Estimates, from a fitted model

Each compound, then its ML-estimated direct gap [eV]
Mg4Ba3Ge3S13 | 3.67
GeTeGa2 | 1.09
AgFe2TlS4 | 1.22
Ga1.96Al0.04O3 [I2_13] | 5.21
CuLaSe3Sn | 1.53
GdTmS4 | 1.89
Li4TiSe4 | 2.66
LuBaO3 | 3.31
CsAsH2S4 | 3.29
CuHoCaSe3 [Pnma] | 2.21
CdB2H8S2N4Cl2 | 5.03
Bi2Rb4Te2S3 | 1.69
Ge3As3Rh | 0.95
Ga2Tl2SeO3 | 2.61
GeS0.9Se0.1 | 1.57
Cd0.91Cu0.09O | 1.68
W2Mo3K6Cl30 | 1.92
Ag2GeO3 | 1.71
Ag4Rb2Te3 | 0.91
Ti0.25Hf0.75N1.2 [Fm-3m] | 1.23
Mo2BiCuO8 | 1.66
GdSeBrO4 | 4.84
Eu3Ag2Ge2O8 | 2.29
In0.5P0.5Ga0.3As0.7 | 1.20